These calculated values have been blurred a little, so none is exact

Task: estimate the approximate HSE06 result for N on O's site next to a vacancy of Al in θ-Al2O3 (remark: N_O–v_Al(-3) may not be converged; N_O–v_Al can rearrange into a lower defect).
Answer: (-2/-3) level measured from the valence band maximum 3.03 eV

Q: What does approximate DFT-HSE06 give for vanadium at the silicon position next to a vacant silicon site in 4H-SiC (remark: vanadium_Si–v_Si(-4) may not be converged; vanadium_Si–v_Si can rearrange into a lower defect)?
A: The (3−/4−) defect level below the bottom of the conduction band is 0.39 eV.

Q: What does approximate HSE06 give for Ge at a site normally held by C next to the O_C substitutional defect in C (Fd-3m)?
A: The neutral binding energy is 2.45 eV.

Task: estimate the approximate HSE06 result for a complex of Sr substituting for Zr and a single Ti atom replacing Zr at nearest-neighbour separation in monoclinic ZrO2 (P21/c).
Answer: binding energy associated with Sr_Zr(-2) + Ti_Zr(0) → Sr_Zr–Ti_Zr(-2) 0.24 eV

Task: estimate the approximate HSE06 result for Au_i in the +1 charge state in GaN (wurtzite).
Answer: rate-limiting migration barrier (within the (0 0 1) plane) 1.4 eV

Task: estimate the approximate HSE06 result for a Hf atom occupying an Al site next to a vacancy on the N site in wurtzite AlN.
Answer: E(-1/-2) − E_VBM 5.09 eV

Task: estimate the approximate HSE06 result for the Sr_Hf-H_i pair in monoclinic HfO2 (P21/c) (remark: the host may rearrange around Sr_Hf–H_i(+1); the host may rearrange around Sr_Hf(0)).
Answer: energy lowering upon pairing, Sr_Hf(0) + H_i(+1) → Sr_Hf–H_i(+1) 0.1 eV

Task: estimate the approximate HSE06 result for an interstitial N atom and a single C atom replacing Si side by side in diamond cubic Si.
Answer: E_B (neutral) 1.28 eV